Estimates for ideal, clean interfaces

With ML-predicted r2SCAN+rVV10, we obtain for BaPd(111) (Cmcm) on a Ca2Sn(001) (Pnma) substrate (remark: this method failed a lab check: work of separation) a work of separation of 1.06 J/m².

With ML-predicted r2SCAN+rVV10, we obtain for Fe3Al(100) (Fm-3m) on a W(110) (Im-3m) substrate a work of separation of 4.82 J/m².

With ML-predicted r2SCAN+rVV10, we obtain for V3Sb(110) (Pm-3n) on a ZnF2(110) (P4_2/mnm) substrate (remark: this method failed a lab check: work of separation) a work of separation of 2.23 J/m².

With ML-predicted r2SCAN+rVV10, we obtain for Cu3Au(111) deposited on HfN(110) (rock salt type) (remark: this method has passed no lab check, and failed one on pairs that react) a work of separation of 3.07 J/m².

Calculations on I4/m Ti5Te4(110) on P21212 As2SO6(001) with ML-predicted r2SCAN+rVV10 (remark: this method failed a lab check: work of separation) yield a work of separation of 0.52 J/m².

With ML-predicted r2SCAN+rVV10, we obtain for Co2MnAl(111) (Fm-3m) on a Pt2Si(112) (I4/mmm) substrate a work of separation of 3.9 J/m².

With ML-predicted r2SCAN+rVV10, we obtain for PdAs2(111) (Pa-3) on a Li3P(0001) (P6_3/mmc) substrate (remark: this method failed a lab check: work of separation) a work of separation of 1.55 J/m².

With ML-predicted r2SCAN+rVV10, we obtain for Pnma PtGe(001) on Fm-3m Pd(110) a work of separation of 3.75 J/m².

With ML-predicted r2SCAN+rVV10, we obtain for W(110) (Im-3m) on a LuMg(111) (Pm-3m) substrate a work of separation of 3.21 J/m².

With ML-predicted r2SCAN+rVV10, we obtain for La(001) on Al-ended Ti2AlN(0001) (211 MAX structure) (remark: this method has passed no lab check, and failed one on pairs that react) a work of separation of 2.11 J/m².

With ML-predicted r2SCAN+rVV10, we obtain for Sc2Se3(001) (Fddd) on a TiNb3O6(10-11) (R-3) substrate a work of separation of 1.16 J/m².

Calculations on Ta3AlC2(0001) (P6_3/mmc) on a MoS2(0001) (R3m) substrate with ML-predicted r2SCAN+rVV10 (remark: this method failed a lab check: work of separation) yield a work of separation of 2.12 J/m².

With ML-predicted r2SCAN+rVV10, we obtain for Pnma YF3(010) on C2/m BaBiO3(111) a work of separation of 0.97 J/m².

With ML-predicted r2SCAN+rVV10, we obtain for TiSe2(0001) (P-3m1) on a Sc3InN(111) (Pm-3m) substrate a work of separation of 2.07 J/m².

With ML-predicted r2SCAN+rVV10, we obtain for ZrTe(11-20) (P-6m2) on a Ta(100) (Im-3m) substrate a work of separation of 2.66 J/m².

Calculations on MgGeP2(110) (I-42d) on a SiGe(110) (F-43m) substrate with ML-predicted r2SCAN+rVV10 yield a work of separation of 2.33 J/m².

With ML-predicted r2SCAN+rVV10, we obtain for Fm-3m SrCl2(111) on Pnma SrCaSn(001) a work of separation of 0.49 J/m².

Calculations on PdCoO2(01-12) (R-3m) on a LiZn(110) (Fd-3m) substrate with ML-predicted r2SCAN+rVV10 yield a work of separation of 2.61 J/m².

With ML-predicted r2SCAN+rVV10, we obtain for P-6m2 NbN(10-10) on Pm-3m SrMg(110) a work of separation of 2.08 J/m².

Calculations on Pm-3m LaPb3(111) on P-3m1 Hf2N2S(0001) with ML-predicted r2SCAN+rVV10 (remark: this method failed a lab check: work of separation) yield a work of separation of 1.18 J/m².

Calculations on Na(110) deposited on C(110) (diamond structure) with ML-predicted r2SCAN+rVV10 (remark: this method failed its lab check) yield a work of separation of 1.56 J/m².

With ML-predicted r2SCAN+rVV10, we obtain for CuTe(001) (Pmmn) on a MgAu(100) (Pm-3m) substrate a work of separation of 1.21 J/m².

With ML-predicted r2SCAN+rVV10, we obtain for CuAu(001) (P4/mmm) on an Y5Si3(0001) (P6_3/mcm) substrate a work of separation of 3.47 J/m².

Calculations on Nb3Si2(100) (P4/mbm) on a LaCuO3(01-12) (R-3c) substrate with ML-predicted r2SCAN+rVV10 yield a work of separation of 5.75 J/m².

With ML-predicted r2SCAN+rVV10, we obtain for NaI(100) (Fm-3m) on a PrBr3(11-20) (P6_3/m) substrate a work of separation of 0.15 J/m².

Calculations on CuZn(110) on HfSi(111) (FeB structure) with ML-predicted r2SCAN+rVV10 (remark: this method has passed no lab check, and failed one on pairs that react) yield a work of separation of 2.64 J/m².

Calculations on LaTe(100) (Fm-3m) on an Y2Ti2O7(100) (Fd-3m) substrate with ML-predicted r2SCAN+rVV10 (remark: this method failed a lab check: work of separation) yield a work of separation of 1.2 J/m².

With ML-predicted r2SCAN+rVV10, we obtain for Pa-3 PdSb2(100) on Fm-3m Co2FeAl(100) a work of separation of 2.74 J/m².

Calculations on ZrTe(10-11) (P-6m2) on an AsS2(100) (P2_1) substrate with ML-predicted r2SCAN+rVV10 (remark: this method failed a lab check: work of separation) yield a work of separation of 2.34 J/m².

With ML-predicted r2SCAN+rVV10, we obtain for BaPd(010) (Cmcm) on a KAlF4(102) (P4/mbm) substrate (remark: this method failed a lab check: work of separation) a work of separation of 0.41 J/m².

Calculations on HfSi(210) (Pnma) on a CaMoO4(001) (I4_1/a) substrate with ML-predicted r2SCAN+rVV10 (remark: this method failed a lab check: work of separation) yield a work of separation of 1.45 J/m².

With ML-predicted r2SCAN+rVV10, we obtain for MgTe2O5(001) (Pbcn) on a SrO(100) (Fm-3m) substrate a work of separation of 0.49 J/m².